Estimated by a model fitted to DFT

Compound	Method	Ideal work of separation [J/m^2]
SrZnF4(112)/GdNbO4(010)	ML-r2SCAN+rVV10	1.5